Values estimated by a neural network for materials that may not exist (not first-principles results).

With ML-r2SCAN, we obtain for the Ca1 O4 Sb2 (111) surface in Pbcm, no. 57 (from the bulk band edges) a valence band maximum below the vacuum level of 5.40 eV.